Machine-learning estimates, not calculations

According to surrogate HSE06, the first-neighbour pair formed by Be substituting for Ti and F at an interstitial site in anatase TiO2 has a binding energy (Fermi level at the conduction band's bottom) of 0.17 eV. At the ML-HSE06 level, the Si_Ca-V_Ca pair in charge state -2 in CaF2 (fluorite-type) shows a migration enthalpy of 1.77 eV. According to ML-predicted HSE06, Pt interstitial in charge state +2 in rock-salt MgO has a hopping barrier for long-range diffusion of 1.24 eV. At the ML-HSE06 level, the first-neighbour pair formed by the Zn_Hf substitutional defect and Na on the Hf sublattice in zircon-type HfSiO4 (remark: shallow levels aren't counted) shows a ε(-4/-5) − E_V of 2.68 eV. At the ML-HSE06 level, a vacancy of N next to a vacancy of N in hexagonal GaN (remark: shallow levels aren't counted) shows a position of the +4/+2 level above the VBM of 0.1 eV. According to ML-estimated r2SCAN, B substituting Ni and migrating via a Ni vacancy in Ni in Fm-3m (fcc) has a migration barrier of 1.08 eV. At the estimated r2SCAN level, migration of interstitial S in Cu2O in Pn-3m (cuprite, charge +2) shows a migration barrier of 0.74 eV. At the ML-estimated HSE06 level, interstitial K next to interstitial N in baddeleyite-type HfO2 shows an equilibrium binding energy at mid-gap of 0.61 eV. According to estimated HSE06, substitutional Zn on the Si site as a nearest neighbour of Zr at a site normally held by Si in α-quartz SiO2 in P3221 has a neutral-state association energy of 1.02 eV. At the ML-HSE06 level, Ag at a site normally held by Si paired with the Be interstitial at nearest-neighbour distance in diamond cubic Si shows a binding energy, neutral complex from neutral partners of 1.58 eV. At the ML-estimated HSE06 level, Si at a N site beside In in place of one B atom in h-BN shows a binding energy for In_B(0) + Si_N(0) → In_B–Si_N(0) of 1.39 eV. According to ML-r2SCAN, Na_Ge with a neighbouring V_Ge in charge state -1 in Ge (diamond-cubic) has an activation energy for migration of 1.91 eV.